Estimated by a model fitted to DFT

compound	functional	remark	work of interfacial separation [J/m^2]
TmTl (110)/ScAlO3 (001) stack	surrogate r²SCAN+rVV10	this method failed a lab check: work of separation	2